crystal  theory  remark  electron barrier [eV]
Re2P on a ZnS (001) substrate  ML-r2SCAN with HSE06 band edges  this method failed a lab check  1.48